Crystal & Space group & Theory & m$_e$* [m0] \\
\hline
(NH$_4$)$_2$RbAlF$_6$ & Fm$\bar{3}$m, no. 225 & ML-r²SCAN & 0.51 \\
ZnMn3TiO8 & P1 & ML-r2SCAN+U & 2.48 \\